Machine-learning estimates, not calculations

surrogate r2SCAN+rVV10 gives Mg(10-11)/CoSi2(111) a work of separation of 2.14 J/m².
surrogate r2SCAN+rVV10 gives TaRu(101)/PtIn2(111) a work of separation of 2.58 J/m².